Estimates for ideal, clean interfaces

compound & functional & remark & work of separation W$_{sep}$ [J m-2] \\
\hline
tetragonal MoO$_{2}$(001) deposited on Ir$_{2}$P(100) & ML-estimated r2SCAN+rVV10 & - & 2.51 \\
LuRh$_{2}$(100) deposited on Fe(110) & ML-estimated r2SCAN+rVV10 & - & 3.87 \\
P-3m1 CaCd2Sb2(01-11) on R-3m NiBr2(0001) & ML-estimated r2SCAN+rVV10 & - & 0.17 \\
Pb(111) deposited on KCuO$_{2}$(110) & ML-estimated r2SCAN+rVV10 & this method failed a lab check: work of separation & 0.54 \\
Cu(110) deposited on Ac(100) & ML-estimated r2SCAN+rVV10 & - & 2.7 \\
Pa-3 FeS2(100) on Pcca BiGaO3(001) & ML-estimated r2SCAN+rVV10 & - & 1.13 \\
SrS$_{2}$(112) deposited on BaCu$_{2}$O$_{2}$(001) & ML-estimated r2SCAN+rVV10 & - & 1.04 \\
Ti$_{3}$AlC$_{2}$(0001) deposited on TiC(100) & ML-estimated r2SCAN+rVV10 & - & 4.03 \\